Machine-learning estimates, not calculations

With ML-estimated HSE06, we obtain for the Ni_Mo–Ta_Mo complex in molybdenite (molybdenum(IV) sulfide) (space group No. 194) (remark: shallow levels aren't counted) a transition level below conduction band (-1/-2) of 0.55 eV. With ML-HSE06, we obtain for the Na_Ga–V_Ga complex in GaN (gallium(III) nitride) (remark: shallow levels aren't counted) a transition level below conduction band (-2/-4) of 0.67 eV. Calculations on the B_Ga–Li_Zn complex in InGaZnO₄ (indium gallium zinc oxide) (space group No. 10) (compositionally ordered alloy) with ML-estimated HSE06 (remark: shallow levels aren't counted) yield a transition level below conduction band (+1/0) of 2.62 eV. Calculations on the Si_O–Sr_Hf complex in HfZrO₄ (hafnium zirconate) (space group No. 7) (compositionally ordered alloy) with ML-predicted HSE06 (remark: shallow levels aren't counted) yield a transition level below conduction band (-2/-3) of 1.58 eV.